Surrogate-model predictions

compound  symmetry  case  functional  remark  result
diamond (C)  -  nearest-neighbor pair of interstitial cobalt and a gallium atom occupying a carbon site  ML-predicted HSE06  shallow levels aren't counted  energy of the +1/0 transition above the valence band top 0.36 eV
cubic BAs  -  Na occupying one B site with Ba occupying one B site as its nearest neighbour  estimated HSE06  -  energy released by the reaction Ba_B(+1) + Na_B(0) → Ba_B–Na_B(+1) 1.28 eV
rutile TiO2  P42/mnm  1NN complex of Y substituting for Ti with the Cu interstitial  surrogate HSE06  -  binding energy of the 0 complex 0.1 eV
CuAu-I ordered InGaAs2  -  Sc on the Ga site paired with Zr in place of one Ga atom, an ordered alloy  ML-HSE06  -  complex binding energy with E_F at mid-gap 0.03 eV
zinc-blende GaAs  -  B_Ga-Li_Ga complex  ML-estimated HSE06  -  binding energy (positive if they attract) (between neutral defects) 0.14 eV
corundum (Al2O3)  -  complex of Li substituting for Al and the Al vacancy  ML-estimated HSE06  shallow levels aren't counted  thermodynamic -1/-2 level above the valence band 1.84 eV
bixbyite In2O3  -  B interstitial with charge -1  ML-predicted HSE06  -  energy barrier for diffusion (excluding formation) 2.07 eV
InGaZnO4  P2/m  Be at a site normally held by In directly beside substitutional Fe on the Ga site, an ordered alloy  estimated HSE06  -  binding energy (positive if they attract) (Fermi level at the conduction band's bottom) -0.1 eV
monoclinic HfO2  -  B_Hf-Mn_Hf complex  estimated HSE06  shallow levels aren't counted  ε(-3/-4) − E_V 5.03 eV
baddeleyite (ZrO2)  -  Fe on the Zr sublattice and H at an interstitial site on neighbouring sites  ML-estimated HSE06  -  binding energy with pair and constituents neutral 4.3 eV
tetragonal SrTiO3  -  O vacancy paired with a C atom at an interstitial site  estimated HSE06  -  complex binding energy with E_F at the conduction band's bottom 1.18 eV
4H-SiC  P63mc  Mn_i defect immediately neighbouring one As atom in place of a host Si atom  ML-estimated HSE06  shallow levels aren't counted  (+1/0) level measured from the valence band maximum 2.68 eV
rhombohedral LaAlO3  -  Ta substituting for Al in the first coordination shell of substitutional B on the Al site  estimated HSE06  -  complex binding energy with E_F at the valence band's top -0.21 eV
silicon  -  B interstitial in charge state +3  estimated r2SCAN  -  diffusion barrier 0.43 eV
β-Si3N4  -  Ta_int, q = +1  estimated r2SCAN  -  migration barrier 1.02 eV
α-quartz SiO2  P3221  interstitial Be next to interstitial Cu  ML-estimated HSE06  -  binding energy of the neutral pair 1.27 eV
hexagonal La2O3  -  titanium on the lanthanum site next to interstitial lanthanum  ML-estimated HSE06  -  charge-neutral pair binding energy 1.73 eV
orthorhombic Si2N2O  -  1NN complex of a single N atom replacing Si with an interstitial Cu atom  surrogate HSE06  -  complex binding energy for total charge +2 -0.13 eV
wurtzite AlN  -  nearest-neighbour pair of Cl occupying one N site and the H_i defect  estimated HSE06  -  complex binding energy for total charge +3 -0.85 eV
HfZrO4  Pc  1NN complex of Sr on the Hf sublattice with one Fe atom in place of a host Zr atom, an ordered alloy  estimated HSE06  -  binding energy (positive if they attract) (Fe_Zr(0) + Sr_Hf(0) → Fe_Zr–Sr_Hf(0)) 0.84 eV
beta-Ga2O3  -  substitutional In on the Ga site directly beside the La_Ga substitutional defect  ML-estimated HSE06  -  fixed-charge binding energy (q = 0) -0.01 eV
TiN  Fm-3m  vanadium migration by the vacancy mechanism, rock-salt, on N's site, paired with a vacancy of N  ML-predicted r²SCAN  -  migration barrier 3.78 eV
fluorite CaF2  -  Nb-on-Ca substitution next to N at an interstitial site  ML-estimated HSE06  -  binding energy associated with Nb_Ca(+1) + N_i(0) → Nb_Ca–N_i(+1) 1.87 eV
GaN  P63mc  Zr_i with charge 0, wurtzite  ML-estimated r2SCAN  -  migration barrier 1.84 eV